A fitted model's guesses (not calculations).

Within ML-r²SCAN with HSE06's shift, melt-quenched amorphous Al₂₉.₈Si₆.₂Y₂.₇O₆₁.₂ (remark: a learned potential made the glass; this method failed a lab check) is found to have an estimated optical band gap E_g from the Tauc plot of 6.0 eV.
Within ML-r2SCAN, MgGd2O4 (Pnma) is found to have a r2SCAN-calculated ε_inf of 3.8.
Within ML-r²SCAN+rVV10, Sr₂Al₂SiO₇ (P2₁) is found to have a hole effective mass of 6 m_0.
P4/nmm CuMnAs(001) on Fm-3m ZrN(100) was studied in ML-r²SCAN+rVV10 (remark: this method failed a lab check), where its ideal work of separation equals 2.3 J/m².
Cs₆Mn₃VAgCl₁₆ (C2/m) was studied in ML-r²SCAN+rVV10, where its estimated bandgap equals 0.9 eV.
Within ML-r²SCAN+rVV10, K₂MgPaS₄ (P2/m) is found to have an estimated bandgap of 0.6 eV.
MnBe₂Ni₅PPd (Pc) was studied in ML-r2SCAN, where its shear modulus μ equals 73 GPa.
Within ML-r2SCAN, SrAuHf₁₁ (C2/m) is found to have a ΔH_f of 0.0 eV atom⁻¹.
BaNdSr₂O₅ (Cm) was studied in ML-r²SCAN+U (remark: without LO-TO splitting), where its top zone-centre optical mode equals 596 cm^-1.
Within ML-r2SCAN, the Ag host with Sb solute at T = 400 K is found to have a free energy of solute segregation to grain boundaries of -0.2 eV.
Within ML-r²SCAN and r²SCAN+rVV10, Na₃Al₂GaF₁₂ (C2/c) is found to have a total (electronic + ionic) dielectric constant of 6.4.
the interface between CuGa₂ and diamond(111) was studied in ML-r²SCAN with HSE06 band edges (remark: this method failed a lab check), where its n-type barrier height equals 4.4 eV.
the interface between YGa₂ and Cd₂SeTe(001) was studied in ML-r²SCAN with HSE06 band edges (remark: this method failed a lab check), where its n-type barrier height equals -0.2 eV.
B15H16Cl4S2Sn (P-1) was studied in ML-r²SCAN+rVV10, where its electron effective mass m* equals 3 m_0.
Within ML-r²SCAN+rVV10, the Ba₄Ti₃O₁₀(100) surface (C2/c) is found to have a γ_surf of 0.9 J/m².
Within ML-HSE06, Sr₃PdAs₂ (Pnma) is found to have an electronic contribution to the dielectric constant of 10.
Zr₂IrPtGa₄ (Amm2) was studied in ML-r2SCAN, where its ΔH_f equals -0.8 eV atom⁻¹.
Within ML-r2SCAN, RhBeSb (F-43m) is found to have a bulk modulus K of 136 GPa.
Within ML-r2SCAN, melt-quenched amorphous Mg₁₇.₉Si₁₂.₅Ta₇.₆O₆₂ (remark: a learned potential made the glass) is found to have a formation energy per atom of -2.9 eV atom⁻¹.
Zr3TiO8 (I-42m) was studied in ML-HSE06, where its electronic contribution to the dielectric constant equals 4.8.
In4Ga4PAs7 (P2221) was studied in ML-HSE06, where its estimated bandgap equals 0.9 eV.
La2MgNiO6 (R-3) (at 300 K) was studied in ML-r²SCAN+U, where its isotope-pure lattice thermal conductivity (LTC) equals 2.8 W/mK.
the a-La₀.₆Al₀.₄O₀.₉₁N₀.₃₉/gallium nitride interface was studied in ML-r²SCAN with hybrid band edges (remark: a learned potential made the glass; this method failed a lab check), where its conduction band offset (CBO, La₀.₆Al₀.₄O₀.₉₁N₀.₃₉ relative to GaN) equals 1.2 eV.
the InₓGa₁₋ₓAs (x = 0.75)/In₀.₉₃₇₅Ga₀.₀₆₂₅P₀.₆₂₅Sb₀.₃₇₅ interface (substrate: AlAs₀.₂₅Sb₀.₇₅(001)) was studied in ML-HSE06 + spin-orbit coupling (remark: this method failed a lab check), where its valence-band offset (In₀.₇₅Ga₀.₂₅As minus In₀.₉₃₇₅Ga₀.₀₆₂₅P₀.₆₂₅Sb₀.₃₇₅) equals -0.2 eV.
La₃Bi₅O₈I₄Cl₄ (Cmm2) was studied in ML-DD-RSH-CAM with spin-orbit coupling, where its estimated bandgap equals 3.0 eV.
Within ML-r2SCAN, Ta₅GaFe₄Si₃As (P6̄m2) is found to have a bulk modulus K of 194 GPa.
Within ML-HSE06, interstitial O in Fe4B6O15 (R3) (remark: further charges may be stable) is found to have an E(-1/0) - E_VBM of 2.1 eV.
Within ML-HSE06 + spin-orbit coupling, the ZnS₁₋ₓTeₓ (x = 0.3125)/Al₀.₀₆₂₅Ga₀.₉₃₇₅As₀.₃₇₅P₀.₆₂₅ interface (substrate: AlAs(001)) (remark: this method failed a lab check) is found to have a valence-band offset (ZnS₀.₆₈₇₅Te₀.₃₁₂₅ minus Al₀.₀₆₂₅Ga₀.₉₃₇₅As₀.₃₇₅P₀.₆₂₅) of -0.3 eV.
Zn₆S₂F (C2/m) was studied in ML-r2SCAN, where its ω_p equals 3.8 eV.
Within ML-r2SCAN, amorphous Co43Ta40B17 (remark: a learned potential made the glass) is found to have a formation energy per atom of -0.1 eV atom⁻¹.
Within ML-r2SCAN, RbNa₃SnS₄ (I4₁/a) is found to have an estimated bandgap of 2.9 eV.
Within ML-r²SCAN+rVV10 with HSE06 band edges, rhodium(111)/gallium oxide (011̄2) (corundum type) is found to have an n-type barrier height of 1.7 eV.